formula, symmetry, system, functional, remark, result
MnGeSb, Fmmm, -, ML-r2SCAN meta-GGA, -, shear modulus 30.6 GPa
PbS, Fm-3m, N on S's site, ML-r2SCAN+rVV10 with HSE06 band edges, further charges may be stable, transition level above valence band (0/-1) 0.00 eV
a-HfO2/largely disordered TiBe interface, -, -, ML-r2SCAN meta-GGA, a learned potential made the glass; this method failed a lab check, effective work function 3.66 eV
K2TiSi6O15, Cc, -, ML-r2SCAN meta-GGA, -, estimated band gap 4.17 eV
Ca2In2O2Te3, C2/m, -, ML-r2SCAN+rVV10, -, shear modulus 19.7 GPa
Mn(SeO4)2, C2/m, -, ML-r2SCAN+rVV10, -, hole mass 7.8 m_e
Ag2CdBe3Ga2S8, P1, -, ML-r2SCANh, -, static permittivity 8.4
Sr6MgRu2O12, C2/m, -, ML-HSE06 hybrid DFT, -, electronic permittivity 4.58